Learned estimates of DFT results for known or invented materials (not calculations):

| Crystal | Method | Remark | Modulus of elasticity [GPa] |
|---|---|---|---|
| Ta0.71Mg0.29Ox glass | ML-r2SCAN+rVV10 | a learned potential made the glass | 101 |